ML-DFT-r2SCAN predicts that Mg2Gd2Sr2NaIO7 [P21/c, no. 14] has a formation enthalpy of -2.91 eV atom⁻¹.

ML-DFT-r2SCAN gives Cd10Ge3O24S3F2 [Pm, no. 6] a formation enthalpy of -1.59 eV atom⁻¹.

ML-DFT-r2SCAN predicts that W5Re2C7 [P-6m2] has a formation enthalpy of -0.11 eV atom⁻¹.

ML-r2SCAN+rVV10 gives Bi2K3Sb3Te3S2O19 [P-6c2, no. 188] a formation enthalpy of -1.51 eV atom⁻¹.

ML-r2SCAN+rVV10 predicts that Sc2AgTe4 [C2/m, no. 12] has a formation enthalpy of -0.99 eV atom⁻¹.

ML-r2SCAN+rVV10 predicts that Re3Zr4Y6C8 [P-4, no. 81] has a formation enthalpy of -0.58 eV atom⁻¹.

ML-HSE06+D3 predicts that KAg2P [I41/amd] has a formation enthalpy of -0.15 eV atom⁻¹.

ML-DFT-r2SCAN gives In4Se3Te3 [I41md] a formation enthalpy of -0.56 eV atom⁻¹.